These notes report only estimates from a machine-learned model of what the named methods would give, not calculations or measurements. Some random noise has been added.

The surrogate HSE06 data give the binding energy (positive if they attract) (between neutral defects) for the Sb–Sc complex (Sb$_\text{C}$–Sc$_\text{i}$) in 4H-silicon carbide as 0.6 eV.
Q: What is the surrogate HSE06 association energy (neutral defects, positive = bound) for a defect pair of B in an interstitial position and Ru in an interstitial position in gallium phosphide? A: 2.18 eV.
With exchange and correlation described by surrogate HSE06, the E_b for neutral pair from neutral constituents (energy cost of separating the pair) for the O–vacancy complex (O_i–V_Zn) in ZnTe is 1.0 eV.
The surrogate HSE06 functional places the complex binding energy for neutral pair from neutral constituents (> 0 is attractive) for the S(O)-Co(Zn) associate in O1 Zn1 at 0.8 eV.
What does surrogate HSE06 give for the binding energy (positive if they attract) (between neutral defects) of an As dopant on an O site next to an Au dopant on an Al site (As$_{\mathrm{O}}$–Au$_{\mathrm{Al}}$) in rhombohedral LaAlO$_{3}$? about 1.5 eV.
Within the surrogate HSE06 approximation, the binding energy (positive if they attract) (between neutral defects) for a nearest-neighbor Fe(Zn)–P(Te) pair in ZnTe takes the value about 1.92 eV.
Here the E_b for neutral defects (> 0 is attractive) for a Mg vacancy defect next to a C atom occupying a Mg lattice site in B1 MgO is given by surrogate HSE06 as about 4.0 eV.
What does surrogate HSE06 give for the pair binding energy for neutral defects (> 0 is attractive) of Sb on Si's site next to interstitial Cr in ZrSiO4 (I41/amd)? 0.95 eV.
System: a defect pair of a nickel substitutional on gallium and an interstitial oxygen atom in zinc blende gallium monophosphide; functional: surrogate HSE06; complex binding energy (neutral pair from neutral constituents, isolated defects minus complex): about 0.7 eV.
Within the surrogate HSE06 approximation, the E_b for neutral pair from neutral constituents (energy released on pairing) for Br on As's site next to S on As's site in zinc-blende AlAs (F-43m) takes the value -0.10 eV.
Density functional theory with surrogate HSE06 puts the binding energy (neutral pair from neutral constituents, positive means attraction) for a complex of tungsten in an interstitial position and oxygen-site chlorine in hexagonal lanthanum(III) oxide (#164) at -0.1 eV.
The surrogate HSE06 result for the E_bind (> 0 is attractive) for neutral defects of the vacancy-Ti pair (V_{B}–Ti_{B}) in h-BN is about 6.1 eV.
